Rough figures, taken from calculations and perturbed at random.

In approximate r2SCAN, the (0 0 1) in-plane migration barrier associated with B interstitial migration in ordered zinc-blende In0.5Ga0.5As (P-4m2, tetragonal, q=+1) is 1.18 eV.
Approximate HSE06 + SOC puts the Φ_Bn shift for the Al-doped a-Ti0.50Si0.50/Si contact (sample 9, dopant on Si site 4 in plane 4, with 4 Si neighbors) at 0.64 eV.
The approximate r2SCAN+rVV10 with HSE06 band edges prediction for the Schottky barrier to the conduction band of single-layer GaTe supported on PtTe2 (remark: this method failed a lab check: a barrier's change between two contacts, against spectra) is about 1.1 eV.
Here the lowest energy found relative to the nearest-neighbour configuration for defects 4.5 Å apart in charge state -2 for a complex of an In atom occupying a Ga lattice site and a Li atom occupying a Ga lattice site in α-GaN is given by approximate r2SCAN as -0.12 eV.
Turning to a LaOI/SnS van der Waals heterostructure (remark: this method failed a lab check: barrier for holes), the approximate r2SCAN+rVV10 with HSE06 band edges valence-band offset (SnS minus LaOI) amounts to about 1.9 eV.
[approximate HSE06 + SOC] The conduction-band offset (Al0.6875Ga0.3125P minus GaAs) for GaAs/Al0.6875Ga0.3125P on GaAs(001) is -0.34 eV.
If approximate HSE06 is used for a complex of a Hf atom occupying an Al lattice site and a Si atom occupying an Al lattice site in w-AlN, the resulting binding energy of the complex (> 0 is attractive) for (Hf_Al-Si_Al)^{2+} formed from Hf_Al^{1+} + Si_Al^{1+} is about -0.68 eV.
We report the approximate HSE06 metastable E_c − ε(0/1−) for a complex of a Ga atom occupying a Ti lattice site and a Ga atom occupying a Ti lattice site in rutile TiO2 (P4_2/mnm, tetragonal) (remark: sensitive to the host's soft mode; Ga_Ti–Ga_Ti can rearrange into a lower defect) as 2.70 eV.
We report the approximate HSE06 + SOC impurity segregation energy from the bulk for Sb_Si in the film at the a-Ti0.50Si0.50/Si interface (wide sample 6, site 22, coordination: 5 Ti, 2 Si) as about -0.63 eV.
Here the change in the band discontinuities ΔE_v and ΔE_c (Al0.5Ga0.5As minus GaAs) for scandium sitting on aluminum or gallium sites where the Al0.5Ga0.5As layer meets the underlying GaAs(001) (sheet concentration of 1.56×10¹⁴ atoms/cm²) is given by approximate HSE06 as about 0.02 eV.
